Crystal; Space group; Functional; Result
Ba1 Mg1 O6 Ta1 Y1; #2; ML-DFT (r2SCAN); ΔEf -3.37 eV per atom
TiCd8Sn4Ge3P16; I-4; ML-DFT (r2SCAN); bulk modulus B0 68 GPa